Calculated results with some random noise added

| crystal | symmetry | case | theory | remark | result |
|---|---|---|---|---|---|
| C (carbon) | Fd-3m, #227 | S-S pair (S_{C}–S_{C}) | approximate HSE06 | - | double acceptor level (2-/1-) above Ev 5.28 eV |
| cubic Y2O3 | Ia-3 | Ge on Y's site next to Ge on Y's site | approximate HSE06 | some electrons of Ge_Y–Ge_Y(-4) may be the host's own; the host may rearrange around Ge_Y–Ge_Y(-4) | transition level (4-/2-) below Ec 1.22 eV |
| GaN (gallium nitride) | - | Be-O pair (Be_{Ga}–O_{N}) | approximate HSE06 | - | E_bind for EF at the CBM (energy released on pairing) 1.15 eV |
| GaSb (gallium antimonide) | - | Ar_{i} diffusion, q=0 | approximate HSE06 | - | migration energy (Em) for three-dimensional transport 1.04 eV |
| Ir | Fm-3m | Si migration by the vacancy mechanism, fcc, on Ir's site, paired with a vacancy of Ir | approximate r²SCAN | - | migration energy (Em) for three-dimensional transport 1.69 eV |
| monoclinic HfO2 | P21/c | S on O's site next to interstitial N | approximate HSE06 | S_O–N_i(+3) can rearrange into a lower defect; S_O–N_i(+1) can rearrange into a lower defect; S_O–N_i can rearrange into a lower defect; a level of S_O–N_i may be missing | transition level (1+/3+) above Ev 1.6 eV |
| LaAlO3 (lanthanum aluminate) | R-3c, #167 | Ga_{i} diffusion, rhombohedral, q=+1 | approximate r²SCAN | - | migration energy (Em) for three-dimensional transport 0.74 eV |
| bixbyite scandium oxide | - | Mg-Si pair (Mg_{Sc}–Si_{Sc}) | approximate HSE06 | - | transition level (2-/0) above Ev 5.81 eV |
| monoclinic zirconia | P21/c, #14 | C-vacancy pair (C_{O}–V_{O}) | approximate HSE06 | - | double acceptor level (2-/1-) above Ev 4.29 eV |
| 4H-silicon carbide | - | Al-Ti pair (Al_{Si}–Ti_{Si}) | approximate HSE06 | a level of Al_Si(0) may be missing | E_bind for neutral defects (energy released on pairing) -0.03 eV |
| alpha-quartz silica | - | Mg-F pair (Mg_{Si}–F_{i}) | approximate HSE06 | Mg_Si–F_i(0) can rearrange into a lower defect; Mg_Si–F_i(-1) can rearrange into a lower defect; Mg_Si–F_i can rearrange into a lower defect | acceptor level (1-/0) below Ec 5.55 eV |
| BN (boron nitride) | F-43m, #216 | La_{i} diffusion, zinc-blende, q=+3 | approximate r²SCAN | In r2SCAN a form with the displaced host atom further from the guest, or the host further rearranged, lies up to 1.0 eV below the lowest compact form | migration energy (Em) for three-dimensional transport 4.74 eV |